InTe2Pd3Pt2Rh (space group F-43m); ML-r2SCAN meta-GGA; imaginary part of the interband dielectric function at 0.75 eV 44
InGaAs (In content 37.5%)/GaAs heterojunction, strained to GaP₀.₆₂₅Sb₀.₃₇₅ (001); ML-HSE06 with spin–orbit coupling; predicted Eg(GaAs) 1.2 eV
MgSc2O(BO3)2 (space group R32); ML-r2SCAN+U; Debye temperature 554 K
CsCuO2 (space group Cmcm); ML-r2SCAN meta-GGA; ΘD from the first moment of the phonon DOS 570 K